Rough figures, taken from calculations and perturbed at random

We ran approximate HSE06 on O on C's site next to a vacancy of Si in 3C-SiC (remark: v_Si can rearrange into a lower defect) and found that its pair binding energy (O_C(+1) + v_Si(-1) → O_C–v_Si(0)) is 4.21 eV. We ran approximate HSE06 on the Be_Ga-Be_Ga complex in β-Ga2O3 (C2/m) and found that its complex binding energy for total charge -2 is -0.47 eV.